SmFe₆Ga₆ (Cmcm, orthorhombic); ML-r2SCAN (remark: 4f levels left out); estimated energy band gap: 0.0 eV
Nb₃Sb₈PdPt₃Rh₉ (P-3, trigonal); ML-r2SCAN; estimated energy band gap: 0.0 eV
Lu10Ni3Ir3 (P63/mcm); ML-r2SCAN; estimated energy band gap: 0.0 eV
ZrAs₂Ir₂Se₄O (Pnma, orthorhombic); ML-r2SCAN+rVV10; estimated energy band gap: 0.4 eV